Surrogate-model predictions

Fm-3m HoTe(100) on P42/mnm SnO2(100)
functional: surrogate r²SCAN+rVV10
remark: this method failed a lab check: work of separation
work of separation: 1.9 J/m²

β-Mo2N(101) on top of hexagonal rhenium(0001)
functional: surrogate r²SCAN+rVV10
work of separation: 5.5 J/m²

Cmcm HfSi2(010) on P-31c Ti3O(0001)
functional: surrogate r²SCAN+rVV10
work of separation: 5.1 J/m²

yttrium monosilicide (111) (CrB structure)–Cu3Au(111) interface
functional: surrogate r²SCAN+rVV10
remark: this method has passed no lab check, and failed one on pairs that react
work of separation: 2.3 J/m²

pentatungsten trisilicide (101) (W5Si3 structure)–tin(100) interface
functional: surrogate r²SCAN+rVV10
remark: this method has passed no lab check, and failed one on pairs that react
work of separation: 2.1 J/m²

cubic hafnium dodecaboride (110) on top of C15 PrMg2(110)
functional: surrogate r²SCAN+rVV10
work of separation: 3.6 J/m²

hexagonal zinc(0001) on top of antifluorite sodium telluride (110)
functional: surrogate r²SCAN+rVV10
remark: this method failed a lab check: work of separation
work of separation: 0.6 J/m²

cubic MgAu(100) on top of zircon-type terbium vanadate (110)
functional: surrogate r²SCAN+rVV10
remark: this method failed a lab check: work of separation
work of separation: 1.4 J/m²